Surrogate-model predictions

compound; space group; system; functional; result
baddeleyite (ZrO2); -; defect pair of lutetium on the zirconium site and potassium on the zirconium site; surrogate HSE06; pairing energy (Fermi level in the middle of the gap, positive means attraction) -0.43 eV
monoclinic HfO2; -; defect pair of nitrogen on the oxygen site and beryllium on the hafnium site; ML-estimated HSE06; pairing energy (Fermi level at the host's own trapped hole's level, positive means attraction) 2.95 eV
theta-Al2O3; C2/m, #12; defect pair of nitrogen on the oxygen site and arsenic on the oxygen site; ML-estimated HSE06; pairing energy (Fermi level at the conduction band minimum, positive means attraction) -0.4 eV
gallium nitride (GaN); -; defect pair of hafnium on the gallium site and fluorine on the nitrogen site; surrogate HSE06; pairing energy (neutral pair from neutral constituents, positive means attraction) 0.52 eV
bixbyite In2O3; Ia-3, #206; defect pair of niobium on the indium site and carbon on the oxygen site; ML-predicted HSE06; pairing energy ((C_O–Nb_In)^4+ from C_O^2+ + Nb_In^2+, positive means attraction) -1.06 eV
C; Fd-3m, #227; defect pair of a substitutional tellurium atom and a substitutional lithium atom; ML-predicted HSE06; pairing energy ((Li_C–Te_C)^1- from Li_C^2- + Te_C^1+, positive means attraction) 6.63 eV